Machine-learning estimates, not calculations

[ML-estimated r2SCAN+rVV10] hexagonal BaAg5(0001) on hexagonal TaS2(0001): separation work = 1.72 J/m^2
[ML-estimated r2SCAN+rVV10] scheelite-type CaZnF4(001) on tetragonal HfO2(001): separation work = 2.27 J/m^2
[ML-estimated r2SCAN+rVV10] orthorhombic PdS2(001) on rhombohedral PrAlO3(01-12): separation work = 0.88 J/m^2
[ML-estimated r2SCAN+rVV10] cubic LaAlO3(110) on monoclinic LaTaO4(001): separation work = 1.99 J/m^2